Estimates, from a fitted model

For each compound: ML-estimated E_g [electronvolts]; ML-estimated Young's modulus [GPa]; ML-estimated melting temperature T_m [K]; ML-estimated atomic volume Ω [Å³]
SnZr0.63Ti0.37Se3 is 0.8 45 1174 25.2
RbTa2Ag5S8 is 2.5 24 1043 25.8
Ca2Y4V2O13 is 3.1 140 1880 13.44
P4/mmm K2PdBr0.55Cl3.45 is 1.8 20 735 29.6
AsIrSe is 1.3 250 1824 17.36
AgInTe2O6 is 3.4 66 1087 14.96
Na0.8K0.2AsSe2 is 1.9 27 691 26.8
SrSb4S7 is 1.5 43 945 24.8
Y0.9Lu0.1H3 is 2.6 120 1351 9.61
Tm6Ni12B4O27 is 3.3 180 1916 10.30
Ga6FeCo2S13 is 1.6 70 1299 19.91
NdP0.2V0.8O4 is 3.5 120 1881 13.86
Pbcm Li0.9Na0.1AsO2 is 4.3 55 813 13.29
Ce(TmS2)3 is 1.5 90 1980 23.0
Sr4CaY2S8 is 3.2 80 1911 24.9
AlAs0.4P0.6 is 2.2 120 2173 21.3
Nd0.97La0.03Au2ClO4 is 2.0 90 1426 15.77
Ca2La2Ag2Ge5S16 is 2.5 57 1172 22.6
Gd4Sn(SO)4 is 2.2 110 1814 18.00
CsBaYZr3Se9 is 1.2 51 1613 29.7
P-3m1 Mg3Sb1.18Cd0.82 is 0.64 62 951 24.4
Sc0.99Ti0.01AgP2Se6 is 1.5 41 1048 24.2
Cu2.1LiTiAg0.9S4 is 2.1 54 1199 19.36
RbYSe2 is 3.2 60 1703 30.2
Mn0.89Hg0.11Te is 1.3 44 1227 27.0
P31 BaTl2SnSe4 is 1.6 32 1049 30.7
CrGd2FeS6 is 0.70 100 1569 19.17
LiIn(GeS3)2 is 3.0 43 1045 22.4
Er3InS6 is 2.2 80 1655 22.8
As2Na2Sb6Sr5Zn6 is 0.51 52 1267 26.9
Sr2ZnSe3 is 2.8 64 1511 27.0
Y2Se3 is 2.2 66 1883 27.8